tin selenide (No. 62), V$_\text{Se}$ migration, ion charge: -2, path: the easiest
functional: ML-r2SCAN+rVV10 on a learned potential's paths
activation energy for migration: 0.65 eV